cubic V2Ni21N6 (Fm-3m, cubic) was studied in ML-r2SCAN (remark: without LO-TO splitting), where its highest zone-center phonon equals 656 cm-1.